Rough figures, taken from calculations and perturbed at random.

We report the approximate r2SCAN lowest energy found at a separation of 4.81 Å relative to the nearest-neighbor pair (charge state 0) for Al on Zr's site next to F on O's site in monoclinic ZrO2 (P21/c) as 0.34 eV.
The approximate r2SCAN functional places the lowest energy found at a separation of 4.56 Å relative to the nearest-neighbor pair (charge state +3) for the fluorine-vacancy pair (FO–VO) in rhombohedral perovskite lanthanum aluminate at about -0.23 eV.
Going by approximate r2SCAN, the lowest energy found at a separation of 4.81 Å relative to the nearest-neighbor pair (charge state 0) for the fluorine-scandium pair (FO–ScHf) in monoclinic HZO (Pc, alloy with ordered site occupancy) should be about 0.4 eV.
Applied to the gallium-nitrogen pair (GaAl–NO) in corundum (alumina), approximate r2SCAN gives the lowest energy found at a separation of 3.22 Å relative to the nearest-neighbor pair (charge state -1) as about 0.50 eV.
For F on O's site next to N on O's site in HfSiO4 (I41/amd), we find the approximate r2SCAN lowest energy found at a separation of 4.9 Å relative to the nearest-neighbor pair (charge state 0) to be 0.3 eV.
When the lithium-scandium pair (LiAl–ScAl) in wurtzite aluminum nitride is treated with approximate r2SCAN, the lowest energy found at a separation of 4.37 Å relative to the nearest-neighbor pair (charge state -2) is about -0.06 eV.
The approximate r2SCAN result for the lowest energy found at a separation of 4.16 Å relative to the nearest-neighbor pair (charge state -3) of N on O's site next to Sr on Hf's site in HfO2 (Pca21) is -0.43 eV.
What does approximate r2SCAN give for the lowest energy found at a separation of 4.56 Å relative to the nearest-neighbor pair (charge state +2) of Ga on Zn's site next to Ga on Zn's site in wurtzite ZnO (P63mc)? -0.1 eV.
For the lowest energy found at a separation of 4.03 Å relative to the nearest-neighbor pair (charge state -3) for the carbon-yttrium pair (CO–YZr) in monoclinic HZO (Pc, alloy with ordered site occupancy), the approximate r2SCAN value is -0.57 eV.
In this work, the lowest energy found at a separation of 4.56 Å relative to the nearest-neighbor pair (charge state +1) for the nitrogen-vacancy pair (NO–VO) in B4 zinc oxide at the approximate r2SCAN level is about 0.6 eV.
Method: approximate r2SCAN; property: lowest energy found at a separation of 4.05 Å relative to the nearest-neighbor pair (charge state 0); structure: the nitrogen-tantalum pair (NO–TaZr) in baddeleyite (zirconia); value: about 0.59 eV.
Our approximate r2SCAN estimate of the lowest energy found at a separation of 4.5 Å relative to the nearest-neighbor pair (charge state -2) for Ge on Ga's site next to a vacancy of Ga in wurtzite GaN (P63mc) is about 0.70 eV.
For the aluminum-fluorine pair (AlGa–FN) in wurtzite gallium nitride (P6_3mc), the lowest energy found at a separation of 3.23 Å relative to the nearest-neighbor pair (charge state +2) expected from approximate r2SCAN is about -0.09 eV.
Entry for Ga on Si's site next to Si on C's site in 4H-SiC (P63mc) (remark: Ga_Si–Si_C can rearrange into a lower defect): approximate r2SCAN lowest energy found at a separation of 3.61 Å relative to the nearest-neighbor pair (charge state -1) = -0.2 eV.
The predicted lowest energy found at a separation of 4.37 Å relative to the nearest-neighbor pair (charge state -2) for the carbon-calcium pair (CN–CaAl) in wurtzite aluminum nitride, using approximate r2SCAN, is about -0.46 eV.
